{"compound": "Al3ZnGa5PPt4", "space_group": "Pmmm, orthorhombic", "method": "ML-r²SCAN", "ρ(300 K) [μΩ cm]": 17.5}
{"compound": "Zr3GaC2Sb", "space_group": "R3m, rhombohedral", "method": "ML-r²SCAN", "ρ(300 K) [μΩ cm]": 24.9}
{"compound": "LaNi4", "space_group": "P4/mbm, tetragonal", "method": "ML-r²SCAN", "ρ(300 K) [μΩ cm]": 37.2}
{"compound": "MgPt4Rh", "space_group": "P-6, hexagonal", "method": "ML-r²SCAN", "ρ(300 K) [μΩ cm]": 28.8}